Approximate values from a learned model for real and hypothetical materials:

At the ML-r2SCAN level, an amorphous SiO2/HfO2 gate stack with 10.9×10¹⁴ cations/cm² in its 50% Li–50% Ti oxide dipole layer (remark: a learned potential made the glass; this method failed a lab check; the HfO2 is largely crystalline) shows a Vth change of -0.628 V. According to ML-r2SCAN, SiO2/HfO2 (amorphous, oxide dipole layer with Bi/Rb = 50/50) (remark: a learned potential made the glass; this method failed a lab check; the HfO2 is largely crystalline) has a Vth change of -1.466 V.